Rb4Rh7S4 (space group Pmmn) was studied in ML-r2SCAN, where its shear modulus equals 20.6 GPa.